Surrogate-model predictions for real and hypothetical materials (not calculations):

ML-r2SCAN run on Ca5In2Ga3Ag20 in F-43m finished: reflectance (dip in reflectance) = 61.2 %
ML-r2SCAN run on AsRh2 in No. 141 finished: reflectance (dip in reflectance) = 48.6 %
ML-r2SCAN run on Y2Nb8Si5N5 in Amm2 finished: reflectance (dip in reflectance) = 46.9 %
ML-r2SCAN run on Y6Ni2Al in Immm finished: reflectance (dip in reflectance) = 49.1 %
ML-r2SCAN+rVV10 run on CMn2SnZn in No. 11 finished: reflectance (dip in reflectance) = 47.8 %
ML-r2SCAN run on Sr3Ti2In19Cu5Pt9 in I-4 finished: reflectance (dip in reflectance) = 54.7 %
ML-r2SCAN run on Au4Ca2GaGe3 in No. 115 finished: reflectance (dip in reflectance) = 44.4 %
ML-r2SCAN run on Eu3Ir4Ru2Zn6 in No. 2 finished: reflectance (dip in reflectance) = 51.8 %
ML-r2SCAN+rVV10 run on Bi6Ge2SbSr in No. 63 finished: reflectance (dip in reflectance) = 63.6 %
ML-r2SCAN run on YPtMn11 in C2/m finished: reflectance (dip in reflectance) = 46.8 %
ML-r2SCAN run on Ag3GaTi8 in No. 123 finished: reflectance (dip in reflectance) = 54.1 %
ML-r2SCAN+rVV10 run on BiGaGe2 in No. 160 finished: reflectance (dip in reflectance) = 42.4 %